Surrogate-model predictions

| Formula | Symmetry | System | Theory | Result |
|---|---|---|---|---|
| zinc-blende SiGe | F-43m | Na on Si's site next to O on Si's site, an ordered alloy | ML-HSE06 | binding energy of the complex for Na_Si^{0} + O_Si^{1+} ⇌ (Na_Si–O_Si)^{1+} (energy released on pairing) 1.73 eV |
| MgO | Fm-3m, no. 225 | titanium–yttrium complex (Ti_Mg–Y_Mg) | surrogate HSE06 | binding energy of the complex for Ti_Mg^{0} + Y_Mg^{0} + e⁻ ⇌ (Ti_Mg–Y_Mg)^{1-} (energy released on pairing) 0.6 eV |
| m-HfO2 | - | vacancy–copper complex (V_Hf–Cu_i) | surrogate HSE06 | binding energy of the complex for Fermi energy at mid-gap (energy released on pairing) 3.96 eV |
| zinc-blende AlAs | F-43m | O on As's site next to W on Al's site | ML-predicted HSE06 | binding energy of the complex for O_As^{1+} + W_Al^{1+} ⇌ (O_As–W_Al)^{2+} (energy released on pairing) 0.88 eV |
| 2H-MoS2 | P6_3/mmc, no. 194 | fluorine–selenium complex (F_S–Se_S) | ML-estimated HSE06 | binding energy of the complex for F_S^{0} + Se_S^{0} ⇌ (F_S–Se_S)^{0} (energy released on pairing) 0.05 eV |
| β-Ga2O3 | - | manganese–silicon complex (Mn_Ga–Si_O) | estimated HSE06 | binding energy of the complex for Mn_Ga^{0} + Si_O^{1+} ⇌ (Mn_Ga–Si_O)^{1+} (energy released on pairing) 1.44 eV |
| zinc-blende InP | - | phosphorus–manganese complex (P_In–Mn_i) | ML-estimated HSE06 | binding energy of the complex for Fermi energy at the valence band edge (energy released on pairing) -0.67 eV |
| α-Ge | - | potassium–zinc complex (K_Ge–Zn_Ge) | surrogate HSE06 | binding energy of the complex for K_Ge^{1+} + Zn_Ge^{2-} + h⁺ ⇌ (K_Ge–Zn_Ge)^{0} (energy released on pairing) 1.64 eV |
| zinc-blende ZnS | F-43m, no. 216 | nitrogen–oxygen complex (N_S–O_S) | ML-predicted HSE06 | binding energy of the complex for neutral pair from neutral constituents (energy released on pairing) 0.43 eV |
| 2H-WSe2 | - | hafnium–vacancy complex (Hf_W–V_W) | ML-HSE06 | binding energy of the complex for Fermi energy at the valence band edge (energy released on pairing) 1.15 eV |
| cubic GaSb | - | fluorine–beryllium complex (F_Sb–Be_i) | ML-estimated HSE06 | binding energy of the complex for F_Sb^{2-} + Be_i^{0} ⇌ (F_Sb–Be_i)^{2-} (energy released on pairing) 1.48 eV |
| hexagonal La2O3 | P-3m1 | Sr on La's site next to Zn on La's site | ML-predicted HSE06 | binding energy of the complex for Fermi energy at mid-gap (energy released on pairing) 0.05 eV |
| anatase TiO2 | I4_1/amd, no. 141 | boron–hydrogen complex (B_Ti–H_i) | ML-HSE06 | binding energy of the complex for neutral pair from neutral constituents (energy released on pairing) 3.44 eV |
| wurtzite BeO | P63mc | W on Be's site next to a vacancy of Be | ML-estimated HSE06 | binding energy of the complex for Fermi energy at the conduction band edge (energy released on pairing) -1.86 eV |
| HfZrO4 | Pc, no. 7 | calcium–strontium complex (Ca_Zr–Sr_Hf), an ordered alloy | estimated HSE06 | binding energy of the complex for Ca_Zr^{0} + Sr_Hf^{1+} ⇌ (Ca_Zr–Sr_Hf)^{1+} (energy released on pairing) 0.86 eV |
| C-type Y2O3 | - | nitrogen–copper complex (N_O–Cu_i) | surrogate HSE06 | binding energy of the complex for N_O^{0} + Cu_i^{1+} ⇌ (N_O–Cu_i)^{1+} (energy released on pairing) 0.94 eV |
| cuprite (Cu2O) | - | silicon–sodium complex (Si_O–Na_i) | ML-estimated HSE06 | binding energy of the complex for Si_O^{0} + Na_i^{1+} ⇌ (Si_O–Na_i)^{1+} (energy released on pairing) 0.23 eV |
| monoclinic ZrO2 | - | carbon–yttrium complex (C_Zr–Y_Zr) | surrogate HSE06 | binding energy of the complex for C_Zr^{0} + Y_Zr^{1-} ⇌ (C_Zr–Y_Zr)^{1-} (energy released on pairing) 0.55 eV |
| argutite (GeO2) | - | aluminum–lithium complex (Al_Ge–Li_i) | ML-estimated HSE06 | binding energy of the complex for Fermi energy at the conduction band edge (energy released on pairing) 0.52 eV |
| α-Al2O3 | - | titanium substituting for aluminum neighboring the vanadium interstitial | ML-predicted HSE06 | binding energy of the complex for Ti_Al^{0} + vanadium_i^{2+} ⇌ (Ti_Al–vanadium_i)^{2+} (energy released on pairing) 0.52 eV |
| rutile SnO2 | - | carbon–hydrogen complex (C_i–H_i) | surrogate HSE06 | binding energy of the complex for C_i^{4+} + H_i^{1+} ⇌ (C_i–H_i)^{5+} (energy released on pairing) -1.09 eV |
| InGaZnO4 | P2/m | K on Ga's site next to a vacancy of Ga, an ordered alloy | surrogate HSE06 | binding energy of the complex for neutral pair from neutral constituents (energy released on pairing) 2.49 eV |
| bixbyite In2O3 | Ia-3 | C on O's site next to interstitial Cr | ML-predicted HSE06 | binding energy of the complex for C_O^{2+} + Cr_i^{0} ⇌ (C_O–Cr_i)^{2+} (energy released on pairing) 1.3 eV |
| hexagonal GaN | - | iron–strontium complex (Fe_Ga–Sr_Ga) | ML-HSE06 | binding energy of the complex for Fermi energy at the conduction band edge (energy released on pairing) -0.32 eV |
| zinc-blende GaAs | - | chlorine–iron complex (Cl_i–Fe_i) | estimated HSE06 | binding energy of the complex for Cl_i^{1+} + Fe_i^{1+} ⇌ (Cl_i–Fe_i)^{2+} (energy released on pairing) 0.03 eV |
| quartz (SiO2) | P3_221, no. 154 | beryllium interstitial neighboring the vanadium interstitial | ML-estimated HSE06 | binding energy of the complex for neutral pair from neutral constituents (energy released on pairing) 0.91 eV |
| wurtzite AlN | - | carbon–silicon complex (C_N–Si_N) | estimated HSE06 | binding energy of the complex for C_N^{1-} + Si_N^{1-} ⇌ (C_N–Si_N)^{2-} (energy released on pairing) -0.33 eV |
| h-BN | P6_3/mmc, no. 194 | chlorine–chlorine complex (Cl_N–Cl_i) | estimated HSE06 | binding energy of the complex for Cl_N^{2+} + Cl_i^{1-} ⇌ (Cl_N–Cl_i)^{1+} (energy released on pairing) 3.77 eV |
| diamond cubic Si | Fd-3m, no. 227 | lanthanum–phosphorus complex (La_Si–P_Si) | ML-predicted HSE06 | binding energy of the complex for La_Si^{1-} + P_Si^{1+} ⇌ (La_Si–P_Si)^{0} (energy released on pairing) 1.14 eV |
| 4H-SiC | - | silicon–tellurium complex (Si_C–Te_Si) | ML-HSE06 | binding energy of the complex for Fermi energy at the conduction band edge (energy released on pairing) 0.72 eV |
| cubic CaF2 | - | phosphorus–nitrogen complex (P_Ca–N_i) | ML-estimated HSE06 | binding energy of the complex for P_Ca^{1+} + N_i^{1+} ⇌ (P_Ca–N_i)^{2+} (energy released on pairing) 2.32 eV |
| zinc-blende GaP | F-43m, no. 216 | hafnium–indium complex (Hf_Ga–In_Ga) | surrogate HSE06 | binding energy of the complex for neutral pair from neutral constituents (energy released on pairing) 0.03 eV |